interface of LaInO3 with Sr0.5Pb0.5ZrO3 on a (001) YInO3 substrate / an ML model of a dielectric-dependent hybrid+SOC (remark: this method failed a lab check) / electron barrier from the first layer into the second -0.1 eV
interface of SrTi0.25Ge0.75O3 with K0.5Ag0.5Ta0.75Nb0.25O3 on a (001) PbZr0.75Ti0.25O3 substrate / an ML model of a dielectric-dependent hybrid+SOC (remark: this method failed a lab check) / electron barrier from the first layer into the second -0.3 eV
SrHfO3/La0.5Bi0.5InO3 on BaTiO3(001) / an ML model of a dielectric-dependent hybrid+SOC (remark: this method failed a lab check) / electron barrier from the first layer into the second -1.1 eV
interface of K0.5Na0.5TaO3 with Ba0.5Ca0.5TiO3 on a (001) LaScO3 substrate / an ML model of a dielectric-dependent hybrid+SOC (remark: this method failed a lab check) / electron barrier from the first layer into the second -0.2 eV